Predictions of a model fitted to DFT for possibly hypothetical materials:

When interstitial S in PtSiS in Pca21 (in the growth that favours it most) is calculated with ML-r2SCAN with HSE06 band edges (remark: further charges may be stable), the formation energy with Fermi level in mid gap is 3.97 eV.

When amorphous gallium-silicon-antimony-selenium (15 at.% Ga, 14 at.% Si, 8 at.% Sb and 63 at.% Se) is calculated with ML-r2SCAN+D3 (remark: a learned potential made the glass), the estimated gap without tail states is 1.92 eV.

When 1L-WSSe (Se side down) contacted by Sn(100) is calculated with ML-r2SCAN+rVV10 with HSE06 band edges (remark: this method failed a lab check), the electron barrier is 1.04 eV.

When 1L-ZrNCl contacted by ZrSiTe is calculated with ML-r2SCAN+rVV10, the unrelaxed work of separation is 0.22 J/m².

When Li₆MnPO₁₀(101) in Pnma (from the bulk band edges) is calculated with ML-r2SCAN, the ionization energy is 5.67 eV.

We ran ML-r2SCAN on amorphous W60Mo29Ca11 (remark: a learned potential made the glass) and found that its formation energy is 0.50 eV/atom.

We ran ML-r2SCAN on Lu₂Se₂S in Immm and found that its formation energy is -2.14 eV/atom.

When La and V on each other's sites in LaV7O19 in P-6c2 (charge: 0) is calculated with ML-r2SCAN, the energy to exchange two nearby atoms is 3.03 eV.

When the (100) surface of Ti3Zn12Pt2I4 in P1 is calculated with ML-r2SCAN, the surface energy is 0.27 J/m2.

When Na₂TiO₃(111̄) in C2/c is calculated with ML-r2SCAN, the surface energy is 0.70 J/m2.

We ran ML-r2SCAN on Y₃CuO₆ in P1̄ and found that its static dielectric constant is 15.4.

We ran ML-r2SCAN on the neutral boron vacancy (V_{B}) in WB₂ (tungsten diboride) in P6₃/mmc (B-rich) and found that its formation energy is 0.75 eV.